Neural-network predictions (not calculations).

| formula | symmetry | system | functional | remark | result |
|---|---|---|---|---|---|
| Bi2AsS2 | C2/m | O_{S}, in the growth that favours it most | ML-r²SCAN+rVV10 with HSE06 band edges | further charges may be stable | midgap formation energy 0.61 eV |
| Cu3Ge5P6 | P1 | Bi_{i} | an ML model of the study of a defect (r²SCAN, against HSE06's band edges) | further charges may be stable | E_form (mid-gap Fermi level, growth conditions favoring the defect) 3.21 eV |